Properties predicted by machine learning (not calculations).

When R-3m Bi(0001) on Pm-3m ScPd3(111) is calculated with ML-r2SCAN+rVV10 (remark: this method failed a lab check), the work of separation is 1.61 J/m².
When the (100) surface of Be4ZnCdHg4S10 in Pnma (from the bulk band edges) is calculated with ML-hybrid DFT (HSE06), the ionization potential is 6.48 eV.
We ran ML-DFT (r2SCAN) on the (131) surface plane of VFe4Mo4 in #69 and found that its work function is 4.61 eV.
We ran ML-DFT (r2SCAN) on the (001) surface plane of Co4Ru2WIn5 in #123 and found that its adsorption energy of O by r2SCAN is 0.59 eV.
We ran ML-DFT (r2SCAN) on the (101) surface plane of vanadyl phosphate in #44 and found that its ionization potential is 8.23 eV.
When a-W62Ta38 (at.%) is calculated with ML-DFT (r2SCAN) (remark: a learned potential made the glass; the modulus is about 15% above a fully relaxed glass's), the Young's modulus is 194 GPa.
When BaPd3Bi in Imma is calculated with ML-DFT (r2SCAN), the plasma frequency is 2.99 eV.
When dilute-limit Ta incorporation in body-centered cubic molybdenum is calculated with ML-DFT (r2SCAN), the heat of solution from its element is -0.67 eV.